Estimated by a model fitted to DFT

Within ML-estimated r2SCAN+rVV10, orthorhombic SnWO<sub>4</sub>(010)/rhombohedral ZnPdF<sub>6</sub>(01-12) is found to have an ideal work of separation (W<sub>sep</sub>) of 1.97 J m-2.

Within ML-estimated r2SCAN+rVV10, orthorhombic TlF(100)/orthorhombic Ca<sub>2</sub>SiO<sub>4</sub>(010) is found to have an ideal work of separation (W<sub>sep</sub>) of 0.72 J m-2.

Within ML-estimated r2SCAN+rVV10, rhombohedral Y<sub>2</sub>C(10-14)/face-centered cubic Ni(100) is found to have an ideal work of separation (W<sub>sep</sub>) of 3.06 J m-2.

Fd-3m LiGa(110) on Cmcm HfSi2(010) was studied in ML-estimated r2SCAN+rVV10, where its ideal work of separation (W<sub>sep</sub>) equals 2.31 J m-2.

Within ML-estimated r2SCAN+rVV10, hexagonal Cd(0001)/hexagonal VB<sub>2</sub>(10-12) is found to have an ideal work of separation (W<sub>sep</sub>) of 2.07 J m-2.

Within ML-estimated r2SCAN+rVV10, P4/mmm FePt(100) on I4/mmm ZrAl3(001) is found to have an ideal work of separation (W<sub>sep</sub>) of 4.16 J m-2.

Within ML-estimated r2SCAN+rVV10, hexagonal V<sub>2</sub>AlC(0001)/Fe2P-type Pd<sub>2</sub>Si(11-21) is found to have an ideal work of separation (W<sub>sep</sub>) of 4.5 J m-2.

hexagonal Ta<sub>5</sub>N<sub>6</sub>(0001)/corundum-type Mg<sub>4</sub>Nb<sub>2</sub>O<sub>9</sub>(0001) was studied in ML-estimated r2SCAN+rVV10 (remark: this method failed a lab check: work of separation), where its ideal work of separation (W<sub>sep</sub>) equals 3.94 J m-2.